{"formula": "AsLa2Pd4Pt2Sb2", "sg": "R3m", "xc": "ML-DFT (r2SCAN)", "P-wave velocity V_P [km/s]": 3.9}